Rough figures, taken from calculations and perturbed at random

Compound & Space group & Case & Theory & Remark & Result \\
\hline
hexagonal boron nitride & - & B_N-Mg_B & approximate hybrid DFT (HSE06) & - & binding energy (positive if they attract) (between neutral defects) 2.93 eV \\
α-germanium & - & Si_Ge-Vac_Ge & approximate hybrid DFT (HSE06) & - & transition level above valence band (0/-1) 0.39 eV \\
ordered Hf0.5Zr0.5O2 & Pc & C_O-La_Zr, an ordered alloy & approximate hybrid DFT (HSE06) & - & binding energy (positive if they attract) (Fermi level at the conduction band's bottom) -0.87 eV \\
θ-aluminium oxide & - & Ga_Al-Vac_Al & approximate hybrid DFT (HSE06) & - & transition level above valence band (-1/-2) 1.58 eV \\
monoclinic hafnium dioxide & - & In_Hf-N_O & approximate hybrid DFT (HSE06) & - & transition level above valence band (+3/+1) 1.58 eV \\
GaAs & F-43m & P migration by the vacancy mechanism, zinc-blende, on As's site, paired with a vacancy of As, charge +1 & approximate DFT (r2SCAN) & - & migration barrier (in all three dimensions) 3.21 eV \\
beta-Si3N4 & P63/m & interstitial H next to interstitial H & approximate hybrid DFT (HSE06) & - & binding energy (positive if they attract) (H_i(-1) + H_i(+1) → H_i–H_i(0)) 2.99 eV \\
wurtzite aluminium nitride & P63mc & Ga_Al-Ti_Al & approximate hybrid DFT (HSE06) & - & transition level above valence band (0/-1) 4.62 eV \\
monoclinic zirconium oxide & P21/c & Cl_O-Sr_Zr & approximate hybrid DFT (HSE06) & the host may rearrange around Cl_O(+3); the host may rearrange around Sr_Zr(0) & binding energy (positive if they attract) (Cl_O(+3) + Sr_Zr(0) + h⁺ → Cl_O–Sr_Zr(+4)) 1.17 eV \\
wurtzite gallium(III) nitride & - & Al_Ga-Ca_Ga & approximate hybrid DFT (HSE06) & - & binding energy (positive if they attract) (Al_Ga(0) + Ca_Ga(-1) → Al_Ga–Ca_Ga(-1)) -0.17 eV \\
cubic boron monoarsenide & - & As_B-C_As & approximate hybrid DFT (HSE06) & As_B–C_As can rearrange into a lower defect & binding energy (positive if they attract) (As_B(0) + C_As(-1) → As_B–C_As(-1)) 1.09 eV \\
anatase titania & I41/amd & point defect Y_Ti & approximate hybrid DFT (HSE06) & the host may rearrange around Y_Ti(+1) & transition level above valence band (+1/0) 0.5 eV \\